Machine-learning estimates, not calculations

{"formula": "Ni3P (101)/SnSb2Te4 (0001) stack", "xc": "ML-predicted r2SCAN+rVV10", "remark": "this method failed a lab check: work of separation", "interface separation energy [J m-2]": 1.1}